These calculated values have been blurred a little, so none is exact.

At the approximate r2SCAN level, the lowest energy found relative to the nearest-neighbour configuration for defects 4.54 Å apart in charge state 0 for the Zr-Ti pair (ZrHf–TiHf) in baddeleyite-type HfO2 is about 0.0 eV.
Our approximate r2SCAN (VASP, relaxed, spin orbit: False) estimate of the change in n-type Schottky barrier height for In for Si in plane 3 (site 1, with 4 Si as neighbours) at a contact of amorphous Mo0.33Si0.67 on Si, sample 3 is -0.04 eV.
[approximate r2SCAN+rVV10 with HSE06 band edges] The valence band step from Mo0.5W0.5Te2 to MoSeS for a vertical Mo0.5W0.5Te2/MoSeS heterostructure of monolayers (remark: this method failed a lab check: barrier for holes) is about -1.0 eV.
The value we adopt for the approximate HSE06 interfacial segregation energy relative to bulk Si0.75Ge0.25 of the Si/Si0.75Ge0.25(001) heterostructure with In replacing an interfacial Ge or Si atom (areal density 1.66 × 10¹⁴ cm⁻²) (remark: the alloy is an ordered stand-in) is 0.02 eV.
Going by approximate r2SCAN+rVV10 with HSE06 band edges, the valence band step from ZrSeS to Bi2Te3 for a vertical ZrSeS/Bi2Te3 heterostructure of monolayers (remark: this method failed a lab check: barrier for holes) should be 0.80 eV.
Note on the vacancy-Zr pair (VO–ZrY) in C-type Y2O3: lowest energy found relative to the nearest-neighbour configuration for defects 4.49 Å apart in charge state +3 with approximate r2SCAN is about 0.1 eV.
For the H-Si pair (H_i–Si_Zr) in monoclinic ZrO2, approximate HSE06 gives the association energy (positive if bound) for neutral pair from neutral constituents as about 1.33 eV.
Result for the N-N pair (NO–NO) in monoclinic ZrO2, approximate HSE06 level, (2-/+) charge transition level below the CBM: about 2.49 eV.
Next is Sb(0001)/1L WSSe (S side down) (remark: this method failed a lab check: a barrier's change between two contacts, against spectra), where approximate r2SCAN+rVV10 with HSE06 band edges puts the hole barrier height at about 1.60 eV.
With approximate HSE06, the association energy (positive if bound) for (Al_Si-Si_C)^4+ formed from Al_Si^0 + Si_C^+ + 3 h⁺ for the Si-Al pair (SiC–AlSi) in 4H-SiC (P63mc) (remark: Al_Si–Si_C(+4) may not be converged) is about 1.50 eV.
For the energy change on segregation from the bulk of a-Mo0.33Si0.67/Si interface model 3 with Sn_Si in plane 3 (site 1, 4 Si in the first shell), approximate r2SCAN (VASP, relaxed) yields about 0.1 eV.
The association energy (positive if bound) for neutral pair from neutral constituents obtained with approximate HSE06 for the O-O pair (OAs–OAs) in zinc-blende GaAs (remark: the host may rearrange around O_As–O_As(0)) is about 1.3 eV.
The approximate r2SCAN interfacial segregation energy relative to bulk In0.5Ga0.5As for antimony substituted for arsenic at the interface of In0.5Al0.5As grown on In0.5Ga0.5As(001) (areal density 1.44 × 10¹⁴ cm⁻²) is -0.08 eV.
Approximate r2SCAN E_f^vac for migration of the Au_Ni–V_Ni pair in Ni (Fm-3m, fcc): about 1.6 eV.
